amorphous Zr63Hf21Ti9Nb7 oxide
functional: ML-r2SCAN with HSE06's shift
remark: a learned potential made the glass; this method failed a lab check
predicted Tauc gap: 4.45 eV

amorphous Ge16Se76Te8
functional: ML-r2SCAN with HSE06's shift
remark: a learned potential made the glass; this method failed a lab check
predicted Tauc gap: 1.47 eV

glassy Se₀.₄₁S₀.₂₆Ge₀.₁₉Te₀.₁₄
functional: ML-r2SCAN with HSE06's shift
remark: a learned potential made the glass; this method failed a lab check
predicted Tauc gap: 1.49 eV

amorphous Si61Al23Ni16 oxide
functional: ML-r2SCAN with HSE06's shift
remark: a learned potential made the glass; this method failed a lab check
predicted Tauc gap: 5.27 eV

amorphous Si53P29Te18 oxide
functional: ML-r2SCAN with HSE06's shift
remark: a learned potential made the glass; this method failed a lab check
predicted Tauc gap: 4.36 eV

glassy Sb₀.₄₅S₀.₃₇Se₀.₁₁Ge₀.₀₇
functional: ML-r2SCAN with HSE06's shift
remark: a learned potential made the glass; this method failed a lab check
predicted Tauc gap: 0.94 eV

glassy Al₀.₄₃La₀.₂Ba₀.₁₉Si₀.₁₈O₁.₅
functional: ML-r2SCAN with HSE06's shift
remark: a learned potential made the glass; this method failed a lab check
predicted Tauc gap: 5.92 eV

glassy silicon calcium aluminum oxynitride (Si₀.₇₂Ca₀.₁₇Al₀.₁₁O₁.₁₈₃N₀.₃₉₄)
functional: ML-r2SCAN with HSE06's shift
remark: a learned potential made the glass; this method failed a lab check
predicted Tauc gap: 5.65 eV

glassy tantalum hafnium oxynitride (Ta₀.₅₄Hf₀.₄₆O₁.₀₈₈N₀.₇₈₈)
functional: ML-r2SCAN with HSE06's shift
remark: a learned potential made the glass; this method failed a lab check
predicted Tauc gap: 3.26 eV

glassy Y₀.₃₈Ta₀.₃₂Hf₀.₃O₁.₉₇
functional: ML-r2SCAN with HSE06's shift
remark: a learned potential made the glass; this method failed a lab check
predicted Tauc gap: 5.02 eV

amorphous Si74Ta16Hf10 oxide
functional: ML-r2SCAN with HSE06's shift
remark: a learned potential made the glass; this method failed a lab check
predicted Tauc gap: 5.49 eV

amorphous As37Se51Te12
functional: ML-r2SCAN with HSE06's shift
remark: a learned potential made the glass; this method failed a lab check
predicted Tauc gap: 1.29 eV